Surrogate-model predictions for known or invented materials:

We ran ML-DFT (r2SCAN) on RbNbFe2O6 [Pmn21] and found that its max. thickness-mode k² is 2.88 %. We ran ML-DD-RSH-CAM on Si on Al's site in AlTaO4 [C2/m] (remark: further charges may be stable) and found that its (1-/0) charge transition level below the CBM is 0.62 eV. We ran ML-DFT (r2SCAN) on a neutral Pd vacancy in PdIn [P6/mmm] (Pd-rich) and found that its variation of the total magnetic moment is 0.00 Bohr magnetons. When hexagonal Cu1 Os1 Y1 [P-62m, No. 189] is calculated with ML-DFT (r2SCAN), the DOS at the Fermi level (SOC included) is 0.591 per eV per atom.